## Ti₃Co₃Mo₂O₁₆ (I4̄)
ML-r²SCAN+U and HSE06 results
size of hydrostatic d: 0.35 pC/N

## RbTiPO₄ (P2₁)
ML-r2SCAN results
size of hydrostatic d: 4.05 pC/N

## Ni₄PuGeO₈ (F4̄3m)
ML-r²SCAN+U and HSE06 results
size of hydrostatic d: 0.16 pC/N

## K6PbO5 (I4mm)
ML-r2SCAN results
size of hydrostatic d: 3.11 pC/N

## BaHfSnBi₄S₁₀ (P4̄2m)
ML-r²SCAN+rVV10 and r²SCAN results
size of hydrostatic d: 7.32 pC/N

## Mn2VO3(PO4) (Cm)
ML-r²SCAN+U and HSE06 results
size of hydrostatic d: 21.03 pC/N

## SiV₃O₈ (Cm)
ML-r²SCAN+U and HSE06 results
size of hydrostatic d: 2.81 pC/N

## ClH4Nb(ClH3)O(PO4) (P21)
ML-r²SCAN+U+rVV10 and HSE06 results
size of hydrostatic d: 3.54 pC/N

## Cu₈Re₆I₂₇Br₅ (Cmm2)
ML-r2SCAN results
size of hydrostatic d: 1.64 pC/N

## Zn5In2Te8 (P2)
ML-r2SCAN results
size of hydrostatic d: 0.25 pC/N

## LiPbS₄ (P2₁2₁2₁)
ML-r²SCAN+rVV10 and r²SCAN results
size of hydrostatic d: 0.08 pC/N

## RaNbO₂N (P4mm)
ML-r2SCAN results
size of hydrostatic d: 37.92 pC/N

## NiBaF₄ (P312)
ML-r2SCAN results
size of hydrostatic d: 0.10 pC/N

## Ni₃MoO₆ (R3)
ML-r²SCAN+U and HSE06 results
size of hydrostatic d: 4.44 pC/N

## NiMnMo₂O₇ (C2)
ML-r²SCAN+U and HSE06 results
size of hydrostatic d: 1.74 pC/N

## NaMgAlH₆ (P321)
ML-r2SCAN results
size of hydrostatic d: 0.02 pC/N